| formula | symmetry | system | method | remark | result |
|---|---|---|---|---|---|
| a-Si0.7Al0.25B0.05O1.23N0.41 | - | - | ML-r2SCAN with HSE06's shift | a learned potential made the glass; this method failed a lab check | estimated E_Tauc 5.72 eV |
| BL Bi2Te3 | - | - | ML-r2SCAN+rVV10 | this method failed a lab check | interlayer separation energy 0.301 J m-2 |
| a-In5Se95 (at.%) | - | - | ML-r2SCAN with HSE06's shift | a learned potential made the glass; this method failed a lab check | estimated E_Tauc 1.37 eV |
| β-Ca3Al2N4 | - | N on the Al site | ML-DFT-HSE06 | further charges may be stable | E(0/1−) - E_VBM 1.92 eV |
| amorphous Mg46La44Ga10 oxide | - | - | an ML model of a learned potential | - | ρ 4.87 g cm⁻³ |
| Mg2AlBO4F2 | Pnma | - | ML-DFT-r2SCAN | - | total (electronic + ionic) dielectric constant 6.8 |
| LaSnPb | Cmcm | (110)-oriented surface | ML-r2SCAN+rVV10 | - | work function φ 3.79 eV |
| In0.3125Al0.6875Sb/In0.5Ga0.5As0.75Sb0.25 heterojunction, strained to CdTe (110) | - | - | ML-HSE06 + SOC | this method failed a lab check | E_v(In0.3125Al0.6875Sb) - E_v(In0.5Ga0.5As0.75Sb0.25) -0.14 eV |
| Sr3GaN3 (0001)/Ag2ZnSiS4 (010) | - | - | ML-r2SCAN+rVV10 | this method failed a lab check | work of interfacial separation 1.02 J m-2 |
| RaLuAgS3 | C2/m | - | ML-DFT-r2SCAN | - | conduction-band effective mass 0.43 m0 |
| Sc8Ag4Te6PSe3 | Cm | Te_i migration, path: the easiest | ML-r2SCAN on a learned potential's paths | - | diffusion energy barrier 0.48 eV |
| a-Ge8As16Te20Se56 (at.%) | - | - | ML-r2SCAN+D3 | a learned potential made the glass | E_form -0.02 eV/atom |